Wherever a method is named below, the value is a machine-learned estimate of what it would give, not a calculation or measurement. Some random noise has been added.

The ML-predicted r2SCAN data give the segregation energy (dopant energy at the best interface site minus that inside the semiconductor) for a single S interstitial sitting between the Au film and the Si(111) surface (remark: an idealized interface) as -1.6 eV.
Within the ML-predicted r2SCAN approximation, the bulk-to-interface segregation energy for Zn on the Ge sublattice at the plane of contact between VSi2 and Ge(001) (remark: an idealized interface) takes the value about -0.62 eV.
The segregation energy (negative when the best interface site is more stable than a site inside the semiconductor) obtained with ML-predicted r2SCAN for Al on a host lattice site at the buried interface of NbSi2-covered SiGe(110) (remark: an idealized interface) is -0.92 eV.
The best-site segregation energy for an interstitial Cu atom located at the Ge(110)/Pt boundary (remark: an idealized interface), according to ML-predicted r2SCAN, is about -1.62 eV.
Next is the Li interstitial at the interface of Os on Ge(110) (remark: an idealized interface), where ML-predicted r2SCAN puts the segregation energy (energy change on moving the dopant from inside the semiconductor to its most stable interface site) at -1.05 eV.
Q: What is the ML-predicted r2SCAN interfacial segregation energy (energy at the preferred interface site, taking the semiconductor interior as zero) for a substitutional C atom at the plane of contact between Ti2In5 (relaxed from COD 7222709) and Si(001) (remark: an idealized interface)? A: about -1.0 eV.
For an extra Zr atom between lattice sites at the interface that Ge(001) forms with Ta (bcc) (remark: an idealized interface), the interface segregation energy (referenced to the dopant inside the semiconductor, negative if the best interface site attracts it) expected from ML-predicted r2SCAN is -2.61 eV.
Based on ML-predicted r2SCAN, the minimum segregation energy (interface minus semiconductor interior, at the most favourable site) for Cr at an interstitial site at the plane of contact between Al and SiGe(001) (remark: an idealized interface) is estimated at -2.5 eV.
ML-predicted r2SCAN interface segregation energy for the Ag interstitial in the interfacial region of Hf3Si2 (U3Si2 type)/Si(111) (remark: an idealized interface): about -2.0 eV.
The value we adopt for the ML-predicted r2SCAN interface segregation energy (lowest-energy interface site minus semiconductor bulk site) of Sb on the Si sublattice at the plane of contact between Cr3Ge and SiGe(001) (remark: an idealized interface) is about -1.31 eV.
ML-predicted r2SCAN | one Li atom in an interstitial position at an interface site in the Pd/Si(111) stack (remark: an idealized interface) | dopant segregation energy (positive if the dopant prefers the semiconductor interior to every interface site) | about -0.7 eV
With exchange and correlation described by ML-predicted r2SCAN, the energy of segregation (dopant at the optimal interface site minus dopant in the semiconductor) for the Zr_i defect where ZrVSi meets SiGe(110) (remark: an idealized interface) is -3.61 eV.
With ML-predicted r2SCAN, the energy of segregation (dopant at the optimal interface site minus dopant in the semiconductor) for Ni2In on Ge(110) with the Ni_i defect at the interface (remark: an idealized interface) is -2.0 eV.
